## Ca9Ga4Ge7C4 (P63mc)
ML-r2SCAN results
estimated band-gap energy: 0.00 eV

## V12H16N2NiO8 (P-1)
ML-r2SCAN+rVV10 results
estimated band-gap energy: 0.05 eV

## Hf5In2CoPt5 (Pc)
ML-r2SCAN results
estimated band-gap energy: 0.00 eV

## Mn3Pt12Sb (P4/mmm)
ML-r2SCAN results
estimated band-gap energy: 0.00 eV

## NdMnSbO (P4/nmm)
ML-r2SCAN results
remark: 4f levels left out
estimated band-gap energy: 0.82 eV

## Co2Ni4Pd24Pt11 (P-31m)
ML-r2SCAN results
estimated band-gap energy: 0.00 eV

## P3AsO9 (P-421m)
ML-r2SCAN results
estimated band-gap energy: 5.10 eV

## Sc4Au3Sn (R-3m)
ML-r2SCAN results
estimated band-gap energy: 0.00 eV